Estimated by a model fitted to DFT

According to ML-estimated HSE06, one Se atom in place of a host P atom adjacent to an extra Li atom between lattice sites in zinc-blende InP has a complex binding energy, Se_P(+1) + Li_i(+1) → Se_P–Li_i(+2) of -0.4 eV.